In₀.₇₅Ga₀.₂₅As/In₀.₃₇₅Al₀.₄₃₇₅Ga₀.₁₈₇₅As₀.₄₃₇₅Sb₀.₅₆₂₅ interface on a (110) GaSb substrate by ML-HSE06 with spin–orbit coupling (remark: this method failed a lab check) → electron barrier from In₀.₇₅Ga₀.₂₅As into In₀.₃₇₅Al₀.₄₃₇₅Ga₀.₁₈₇₅As₀.₄₃₇₅Sb₀.₅₆₂₅ 0.92 eV
gallium arsenide/In₀.₃₇₅Al₀.₅Ga₀.₁₂₅P interface on a (001) GaAs substrate by ML-HSE06 with spin–orbit coupling (remark: this method failed a lab check) → electron barrier from GaAs into In₀.₃₇₅Al₀.₅Ga₀.₁₂₅P 0.09 eV
Hg₀.₃₁₂₅Cd₀.₆₈₇₅S/AlP₀.₂₅Sb₀.₇₅ interface on a (001) GaAs substrate by ML-HSE06 with spin–orbit coupling (remark: this method failed a lab check) → electron barrier from Hg₀.₃₁₂₅Cd₀.₆₈₇₅S into AlP₀.₂₅Sb₀.₇₅ 0.90 eV
In₀.₃₇₅Al₀.₀₆₂₅Ga₀.₅₆₂₅P/Al₀.₅Ga₀.₅As interface on a (001) GaAs substrate by ML-HSE06 with spin–orbit coupling (remark: this method failed a lab check) → electron barrier from In₀.₃₇₅Al₀.₀₆₂₅Ga₀.₅₆₂₅P into Al₀.₅Ga₀.₅As 0.11 eV
In₀.₃₁₂₅Ga₀.₆₈₇₅As₀.₂₅Sb₀.₇₅/In₀.₃₇₅Al₀.₆₂₅As₀.₅Sb₀.₅ interface on a (001) GaSb substrate by ML-HSE06 with spin–orbit coupling (remark: this method failed a lab check) → electron barrier from In₀.₃₁₂₅Ga₀.₆₈₇₅As₀.₂₅Sb₀.₇₅ into In₀.₃₇₅Al₀.₆₂₅As₀.₅Sb₀.₅ 0.47 eV
InAs/InAs0.1875P0.625Sb0.1875 on Al0.5625Ga0.4375Sb(001) by ML-HSE06 with spin–orbit coupling (remark: this method failed a lab check) → electron barrier from InAs into InAs₀.₁₈₇₅P₀.₆₂₅Sb₀.₁₈₇₅ 0.31 eV
In₀.₈₁₂₅Al₀.₁₈₇₅As/gallium antimonide interface on a (001) GaSb substrate by ML-HSE06 with spin–orbit coupling (remark: this method failed a lab check) → electron barrier from In₀.₈₁₂₅Al₀.₁₈₇₅As into GaSb 0.66 eV
Al₀.₉₃₇₅Ga₀.₀₆₂₅As₀.₇₅P₀.₂₅/In₀.₅Al₀.₀₆₂₅Ga₀.₄₃₇₅Sb interface on a (001) InAs substrate by ML-HSE06 with spin–orbit coupling (remark: this method failed a lab check) → electron barrier from Al₀.₉₃₇₅Ga₀.₀₆₂₅As₀.₇₅P₀.₂₅ into In₀.₅Al₀.₀₆₂₅Ga₀.₄₃₇₅Sb 0.29 eV
In0.8125Ga0.1875As0.4375P0.5625/Al0.3125Ga0.6875As0.375Sb0.625 on GaSb(001) by ML-HSE06 with spin–orbit coupling (remark: this method failed a lab check) → electron barrier from In₀.₈₁₂₅Ga₀.₁₈₇₅As₀.₄₃₇₅P₀.₅₆₂₅ into Al₀.₃₁₂₅Ga₀.₆₈₇₅As₀.₃₇₅Sb₀.₆₂₅ 0.55 eV
Al₀.₄₃₇₅Ga₀.₅₆₂₅As/In₀.₅Al₀.₅P interface on a (110) GaAs substrate by ML-HSE06 with spin–orbit coupling (remark: this method failed a lab check) → electron barrier from Al₀.₄₃₇₅Ga₀.₅₆₂₅As into In₀.₅Al₀.₅P -0.24 eV
In₀.₈₇₅Ga₀.₁₂₅As/AlAs₀.₆₈₇₅Sb₀.₃₁₂₅ interface on a (001) GaAs substrate by ML-HSE06 with spin–orbit coupling (remark: this method failed a lab check) → electron barrier from In₀.₈₇₅Ga₀.₁₂₅As into AlAs₀.₆₈₇₅Sb₀.₃₁₂₅ 0.68 eV
aluminum arsenide/In₀.₈₁₂₅Ga₀.₁₈₇₅P interface on a (110) Ge substrate by ML-HSE06 with spin–orbit coupling (remark: this method failed a lab check) → electron barrier from AlAs into In₀.₈₁₂₅Ga₀.₁₈₇₅P -0.15 eV
Si₀.₈₁₂₅Ge₀.₁₈₇₅/Si₀.₈₇₅Sn₀.₁₂₅ interface on a (001) Si substrate by ML-HSE06 with spin–orbit coupling (remark: this method failed a lab check) → electron barrier from Si₀.₈₁₂₅Ge₀.₁₈₇₅ into Si₀.₈₇₅Sn₀.₁₂₅ -0.10 eV
InP/MgS on ZnSe(001) by ML-HSE06 with spin–orbit coupling (remark: this method failed a lab check) → electron barrier from InP into MgS 0.81 eV
In₀.₁₈₇₅Ga₀.₈₁₂₅As₀.₆₂₅Sb₀.₃₇₅/In₀.₄₃₇₅Al₀.₅₆₂₅As₀.₆₈₇₅Sb₀.₃₁₂₅ interface on a (001) In₀.₃₁₂₅Ga₀.₆₈₇₅As substrate by ML-HSE06 with spin–orbit coupling (remark: this method failed a lab check) → electron barrier from In₀.₁₈₇₅Ga₀.₈₁₂₅As₀.₆₂₅Sb₀.₃₇₅ into In₀.₄₃₇₅Al₀.₅₆₂₅As₀.₆₈₇₅Sb₀.₃₁₂₅ 0.37 eV
GaAs₀.₅₆₂₅Sb₀.₄₃₇₅/In₀.₉₃₇₅Al₀.₀₆₂₅As interface on a (001) GaAs substrate by ML-HSE06 with spin–orbit coupling (remark: this method failed a lab check) → electron barrier from GaAs₀.₅₆₂₅Sb₀.₄₃₇₅ into In₀.₉₃₇₅Al₀.₀₆₂₅As -0.65 eV
In₀.₂₅Ga₀.₇₅As₀.₃₁₂₅Sb₀.₆₈₇₅/In₀.₇₅Ga₀.₂₅As interface on a (001) InP substrate by ML-HSE06 with spin–orbit coupling (remark: this method failed a lab check) → electron barrier from In₀.₂₅Ga₀.₇₅As₀.₃₁₂₅Sb₀.₆₈₇₅ into In₀.₇₅Ga₀.₂₅As -0.59 eV
GaAs₀.₇₅P₀.₂₅/Si₀.₃₁₂₅Ge₀.₆₈₇₅ interface on a (001) Si substrate by ML-HSE06 with spin–orbit coupling (remark: this method failed a lab check) → electron barrier from GaAs₀.₇₅P₀.₂₅ into Si₀.₃₁₂₅Ge₀.₆₈₇₅ -0.18 eV
In₀.₁₈₇₅Al₀.₁₂₅Ga₀.₆₈₇₅As/germanium interface on a (110) Ge substrate by ML-HSE06 with spin–orbit coupling (remark: this method failed a lab check) → electron barrier from In₀.₁₈₇₅Al₀.₁₂₅Ga₀.₆₈₇₅As into Ge 0.01 eV
In₀.₁₈₇₅Al₀.₈₁₂₅As/In₀.₃₁₂₅Al₀.₁₈₇₅Ga₀.₅P interface on a (001) GaAs substrate by ML-HSE06 with spin–orbit coupling (remark: this method failed a lab check) → electron barrier from In₀.₁₈₇₅Al₀.₈₁₂₅As into In₀.₃₁₂₅Al₀.₁₈₇₅Ga₀.₅P 0.06 eV
Cd₀.₇₅Mg₀.₂₅S₀.₃₁₂₅Se₀.₆₂₅Te₀.₀₆₂₅/In₀.₂₅Al₀.₆₈₇₅Ga₀.₀₆₂₅As₀.₈₇₅P₀.₁₂₅ interface on a (001) GaSb substrate by ML-HSE06 with spin–orbit coupling (remark: this method failed a lab check) → electron barrier from Cd₀.₇₅Mg₀.₂₅S₀.₃₁₂₅Se₀.₆₂₅Te₀.₀₆₂₅ into In₀.₂₅Al₀.₆₈₇₅Ga₀.₀₆₂₅As₀.₈₇₅P₀.₁₂₅ 0.45 eV
In₀.₂₅Al₀.₇₅Sb/In₀.₉₃₇₅Al₀.₀₆₂₅As interface on a (001) GaAs substrate by ML-HSE06 with spin–orbit coupling (remark: this method failed a lab check) → electron barrier from In₀.₂₅Al₀.₇₅Sb into In₀.₉₃₇₅Al₀.₀₆₂₅As -0.43 eV
indium arsenide/In₀.₅₆₂₅Al₀.₄₃₇₅As₀.₅₆₂₅P₀.₄₃₇₅ interface on a (001) InP substrate by ML-HSE06 with spin–orbit coupling (remark: this method failed a lab check) → electron barrier from InAs into In₀.₅₆₂₅Al₀.₄₃₇₅As₀.₅₆₂₅P₀.₄₃₇₅ 0.80 eV
InAs₀.₃₇₅P₀.₆₂₅/gallium antimonide interface on a (110) GaSb substrate by ML-HSE06 with spin–orbit coupling (remark: this method failed a lab check) → electron barrier from InAs₀.₃₇₅P₀.₆₂₅ into GaSb 0.77 eV